None of the values below was calculated or measured; each is a machine-learned estimate of what the named method would yield. Some random noise has been added.

According to estimated r2SCAN, the bulk-to-interface transfer energy (dopant energy at the best interface site minus that in the semiconductor) for aluminum at a site normally held by Si sitting between the HfRh (relaxed from COD 1522742) film and the Si (111) surface (remark: an idealized interface) equals about -1.89 eV.
We report the estimated HSE06 binding energy (positive if they attract) (between neutral defects) for a Nᵢ-Sᵢ pair in zinc blende boron nitride as 4.1 eV.
For the interfacial segregation energy (energy at the preferred interface site, taking the semiconductor interior as zero) for one nitrogen atom in place of a host Si atom in the interfacial region of Ta2Si/SiGe (100) (remark: an idealized interface), the estimated r2SCAN value is -2.9 eV.
Our estimated r2SCAN estimate of the segregation energy (energy change on moving the dopant from inside the semiconductor to its most stable interface site) for one vanadium atom in an interstitial position at the SiGe (110) face beneath a layer of Sc3Si5 (remark: an idealized interface) is about -2.3 eV.
Here the energy of segregation (dopant at the optimal interface site minus dopant in the semiconductor) for interstitial palladium at the Ge (100) face beneath a layer of Hf5Si3 (Mn5Si3 type) (remark: an idealized interface) is given by estimated r2SCAN as -2.5 eV.
Question: For a film of Mo (110) on TiO2-terminated SrTiO3 (001) with carbon impurities at 4.9e14 cm⁻² at the interface (remark: not checked against measurements), what is the relaxed work of adhesion in estimated r2SCAN? Answer: 1.04 J/m².
In the estimated r²SCAN+rVV10 description of Sn (100) bonded to VN (001) with 8.0 atoms of fluorine per square nanometre in between (remark: this method has passed no lab check, and failed one on pairs that react), the relaxed work of separation (impurity left on the energetically preferred surface) is about 1.01 J/m².
For Cr on Si's site next to interstitial Pt in zinc-blende SiGe (F-43m, an ordered alloy), the estimated HSE06 binding energy E_b (neutral pair from neutral constituents, isolated defects minus complex) is 1.6 eV.
